Estimated by a model fitted to DFT

crystal; space group; system; theory; migration barrier [eV]
YF3; Pnma; fluorine-vacancy-assisted migration of fluorine-site gallium, orthorhombic, 1- charge state; ML-HSE06 hybrid DFT; 1.71
SiC; F-43m; silicon-vacancy-assisted migration of silicon-site sulfur, 3C, 2- charge state; surrogate r2SCAN meta-GGA; 4.89
C; Fd-3m; Sr_i migration, diamond-cubic, 2+ charge state; ML-predicted r2SCAN meta-GGA; 2.7
Si; Fd-3m; silicon-vacancy-assisted migration of silicon-site iodine, diamond-cubic, 1+ charge state; ML-estimated r2SCAN meta-GGA; 1.9
Ge; Fd-3m; Sb_i migration, diamond-cubic, 3+ charge state; estimated HSE06 hybrid DFT; 1.42
CoSi2; Fm-3m; He_i migration, fluorite-type; estimated r2SCAN meta-GGA; 0.52
AlAs; F-43m; Mo_i migration, zinc-blende, neutral charge state; ML-estimated HSE06 hybrid DFT; 1.61
WSe2; P63/mmc; In migration by the interstitial mechanism, bulk 2H, charge +1; ML-predicted r2SCAN meta-GGA; 1.53
ZnSe; F-43m; zinc-vacancy-assisted migration of zinc-site nickel, zinc-blende, 2- charge state; estimated HSE06 hybrid DFT; 1.39
Ga2O3; C2/m; Cr_i migration, β-phase, 2+ charge state; ML-HSE06 hybrid DFT; 0.72
CdTe; F-43m; tellurium-vacancy-assisted migration of tellurium-site fluorine, zinc-blende, 1+ charge state; ML-predicted r2SCAN meta-GGA; 1.87
Ag; Fm-3m; La migration by the vacancy mechanism, fcc, on Ag's site, paired with a vacancy of Ag; ML-estimated r2SCAN meta-GGA; 0.91